According to ML-r2SCAN+rVV10 with HSE06 band edges, a tetragonal PbTiO<sub>3</sub>(100)/cubic BaSnO<sub>3</sub>(110) stack, coincidence cell 3 has a ΔE<sub>v</sub> (PbTiO<sub>3</sub> relative to BaSnO<sub>3</sub>) of 1.23 eV.

At the ML-r2SCAN with HSE06 band edges level, the H interstitial (H<sub>i</sub>) in CuHg<sub>2</sub>GaS<sub>4</sub> [I-4, no. 82] (remark: further charges may be stable) shows a transition level ε(1+/0) measured from the VBM of 0.95 eV.

At the ML-r2SCAN+rVV10 with HSE06 band edges level, a paraelectric BaAl<sub>2</sub>O<sub>4</sub>(0001)/tetragonal Zr<sub>3</sub>GeO<sub>8</sub>(001) stack shows a ΔE<sub>v</sub> (BaAl<sub>2</sub>O<sub>4</sub> relative to Zr<sub>3</sub>GeO<sub>8</sub>) of 0.27 eV.

At the ML-RPBE level, the (001) surface plane of MgBe<sub>8</sub>P<sub>6</sub> [P2/c, no. 13] shows a S adsorption energy (RPBE) of -0.28 eV.

According to ML-hybrid DFT (HSE06), the (110) surface plane of Ba<sub>3</sub>Al<sub>2</sub>As<sub>4</sub> [C2/c, no. 15] (from the bulk band edges) has a valence band maximum below the vacuum level of 3.45 eV.

At the ML-r2SCAN+U+rVV10 level, Tl<sub>6</sub>FeBr<sub>8</sub> [Fm-3m, no. 225] shows an estimated bandgap of 2.19 eV.

According to ML-RPBE, the (111) surface plane of Pd<sub>16</sub>Se<sub>7</sub> [I-43m, no. 217] has a RPBE-calculated adsorption energy E<sub>ads</sub> for OOH of 4.01 eV.

According to ML-r2SCAN+rVV10, amorphous Sc36In13Se51 (remark: a learned potential made the glass) has a modulus of elasticity of 50.5 GPa.

According to ML-DFT (r2SCAN), Cu<sub>7</sub>Ni<sub>12</sub>OsAu<sub>12</sub> [P6<sub>3</sub>/mmc, no. 194] has a modulus of rigidity (G) of 45.2 GPa.

At the ML-r2SCAN+rVV10 level, the half-Heusler LiZnP(110)/tetragonal CdZnTe<sub>2</sub>(112) [zincblende (110)] interface (remark: this method failed a lab check) shows an ideal work of separation of 0.71 J/m2.

According to ML-RPBE, the (100) surface plane of Sr<sub>5</sub>Sn [P2<sub>1</sub>/c, no. 14] has a N adsorption energy (RPBE) of -0.98 eV.

According to ML-DFT (r2SCAN), the (11-23) surface plane of Li<sub>6</sub>MgGa<sub>2</sub> [R-3m, no. 166] has a γ<sub>surf</sub> of 0.71 J/m2.

At the ML-r2SCAN with HSE06 band edges level, interstitial Li in Li5GaS4 [P21/m] (in the growth that favours it most) (remark: further charges may be stable) shows a defect formation enthalpy with the Fermi energy at midgap of 0.51 eV.

At the ML-DFT (r2SCAN) level, Fe<sub>2</sub>Ag<sub>5</sub> [C2/c, no. 15] shows a modulus of rigidity (G) of 33.5 GPa.

At the ML-DFT (r2SCAN) level, DyNiGe [Pnma, no. 62] shows an intrinsic resistivity at 300 K of 42.2 micro-ohm cm.

At the ML-DFT (r2SCAN) level, the (001) surface plane of NaAl<sub>4</sub>Pt<sub>3</sub>Re<sub>4</sub>O<sub>27</sub> [P2<sub>1</sub>, no. 4] shows a γ<sub>surf</sub> of 0.70 J/m2.